# Estimates from a network trained on simulations (not first-principles results)

Calculations on a (01-11) slab of Bi2Ge2Se5 (#164) with ML-r²SCAN+rVV10 yield an ionisation energy of 5.04 eV. Calculations on a (100) slab of Sc5K3Na2O10 (#11) with ML-r²SCAN+U+rVV10 yield an ionisation energy of 3.89 eV. Calculations on the (102) surface of Li2AcBS4 (I-42m) with ML-DFT (r2SCAN) yield an ionisation energy of 5.41 eV. Calculations on a (101) slab of KScS2O6 (#62) with ML-DFT (r2SCAN) yield an ionisation energy of 5.53 eV.